Read every value below as a machine-learned estimate of what the stated method would give, not as a calculation or measurement. Some random noise has been added.

With exchange and correlation described by surrogate r2SCAN, the interfacial work of separation for a film of Re(0001) on rock salt-type NbN(001) with O at 5.2 atoms per nm² at the interface (remark: not checked against measurements) is 1.3 J/m2.
For a single Al interstitial added to the Se3V complex in Si, the incremental binding energy (separate cluster and interstitial minus the combined complex, all neutral) at the surrogate HSE06 level of theory is 2.11 eV.
The surrogate HSE06 functional places the neutral complex binding energy for the product of the Cu_i defect falling into the V_O defect in bixbyite In2O3 at about 1.2 eV.
Property: relaxed interfacial work of separation; system: an interface holding 11.0 atoms/nm² of Al between Tl(0001) and Ti-ended 211 MAX-type Ti2AlC(0001) (remark: not checked against measurements); surrogate r2SCAN value: 1.2 J/m2.
For Bi substituting for Sb with the F_Sb substitutional defect as its nearest neighbour in GaSb (F-43m), surrogate HSE06 gives the binding energy (separated minus paired, all defects neutral) as about 0.33 eV.
The surrogate HSE06 number for the neutral-interstitial binding energy of a complex of one vacancy and four Al on adjoining lattice sites in Ge after capturing an extra vanadium atom between lattice sites is 2.44 eV.
The value we adopt for the surrogate r2SCAN separation energy per unit area (after relaxation, impurity kept on the side that minimizes the energy) of the Sn(100)-on-Co-ended FeSi-type CoSi(111) interface carrying C at a dose of 4.5e14 cm^-2 (remark: not checked against measurements) is about 1.0 J/m².
As for the 1NN complex of an interstitial W atom with a single H atom replacing P in InP (F-43m), the binding energy (neutral pair relative to its separate neutral parts, positive if bound) with surrogate HSE06 comes out at 2.0 eV.
Surrogate r2SCAN | Co(0001)/zircon-type ScPO4(100) with 1/3 ML of O between film and substrate (remark: not checked against measurements) | relaxed work of separation | 0.2 J/m²
Question: For Ni occupying one Si site adjacent to substitutional Na on the Si site in SiGe (F-43m), what is the neutral-pair binding energy in surrogate HSE06? Answer: 0.8 eV.
Property: neutral-state binding energy; system: a pair of adjacent defects in SiGe comprising a single Al interstitial and B substituting for Si; surrogate HSE06 value: 1.7 eV.
[surrogate r2SCAN] The separation energy per unit area (after relaxation, impurity kept on the side that minimizes the energy) for Ir(111) bonded to MgWO4(010) (wolframite structure) with S at 2/3 monolayer coverage in between (remark: not checked against measurements) is 0.08 J/m2.
Question: For the Pt3Sn(111)/InTaO4(010) (wolframite structure) boundary decorated with C at 4.0 atoms per nm² (remark: this method failed a lab check: a work of adhesion's change between two substrates), what is the impurity-modified work of separation in surrogate r2SCAN+rVV10? Answer: 1.3 J/m².
